Calculated results with some random noise added

{"compound": "monoclinic HfO₂", "space_group": "P2₁/c", "system": "titanium–sulfur complex (Ti(Hf)–S(O))", "method": "approximate HSE", "transition level above valence band (-1/-2) [eV]": 5.7}
{"compound": "4H-SiC", "space_group": "P6₃mc", "system": "defect pair of an interstitial hydrogen atom and vanadium at the silicon position", "method": "approximate HSE", "transition level above valence band (0/-1) [eV]": 2.56}